Estimated by a model fitted to DFT

Compound, Method, Remark, Work per unit area to separate the interface into two free surfaces [J m-2]
P63/mmc Ti(10-10) on I41/a SrZnF4(001), ML-r2SCAN+rVV10, this method failed a lab check: work of separation, 1.7